Machine-learning estimates, not calculations

monoclinic hafnium dioxide (P21/c, #14), H interstitial neighboring the vanadium interstitial by ML-HSE06 (remark: shallow levels aren't counted) => acceptor ionization energy (-/0) 4.54 eV